Estimates, from a fitted model

# ML-estimated atomic volume Ω [Å³ per atom]; ML-estimated modulus of compression [GPa]; ML-estimated modulus of rigidity [gigapascals]; ML-estimated highest zone-centre phonon frequency [cm-1]; ML-estimated enthalpy of formation ΔH_f [eV/atom]
AuSi | 17.62 113 37.7 361 -0.05
Sc2Al | 21.2 75 43.1 301 -0.45
AlH7C2SBr4 | 17.45 8.1 4.27 2882 -0.55
YH5S2O8 | 10.86 31.0 15.5 2613 -1.64
DyTaSi | 19.93 116 62 311 -0.66
Gd6GaRh2 | 25.5 58 22.4 174 -0.59
SrSi5 | 19.83 80 46.8 453 -0.20
Nd3SnS | 27.4 66 31.1 249 -1.36
BaSn5Rh3 | 22.2 96 43.8 231 -0.58
Ca3Zn3TeP2O14 | 12.44 98 34.4 1078 -2.51
Eu3Si | 33.9 24.6 15.4 180 -0.45
GaAs0.35P0.65 (No. 216) | 21.1 81 52 370 -0.48
Na6CuB4O10 (No. 1) | 11.43 53 25.5 1405 -2.26
Na4B9S9 | 17.43 31.3 18.6 1116 -0.68
Sr2Mg2P2S | 23.8 52 38.2 371 -1.40
BaLi7Te3C3N3O3 | 18.52 23.7 13.5 1757 -1.22
NiH6Cl4O6 | 13.49 16.2 9.4 2635 -0.55
Ca9Zn4Sb9 | 28.1 43.4 24.5 224 -0.86
RbCuSeF | 22.4 27.5 13.3 319 -1.46
NiIr3 | 13.44 306 162 212 0.00
RbNa2Sr2F7 | 16.60 45.0 23.4 410 -3.58
Ba2KCu3O6 | 15.79 70 36.0 607 -1.70
KEuAs2H4O9 | 12.49 44.1 22.2 2022 -1.82
SbP2O6 | 13.89 33.6 23.3 1189 -2.15
ZnCuO | 12.48 103 34.3 515 -0.93
Ag2PbF4 (No. 64) | 15.94 45.7 10.1 402 -1.63
Te8H4IN2Cl4 | 24.6 16.2 8.0 1676 -0.18
InH(KN3)2 | 16.13 28.3 15.4 2555 -0.03
AsOF | 16.55 15.0 10.9 799 -1.73
Ba2Ca2ClF7 | 17.03 61 29.1 417 -4.07
Hg6As4PbCl6 (No. 198) | 25.8 33.2 11.7 279 -0.57
TaBr4F | 29.4 10.5 6.8 524 -1.44